Ca2MgHg3O6 in P63/mcm by ML-DFT-r2SCAN → electron effective mass m* 0.63 m₀
ZrMn2S4 in P4_122, No. 91 by ML-r²SCAN+rVV10 → electron effective mass m* 0.52 m₀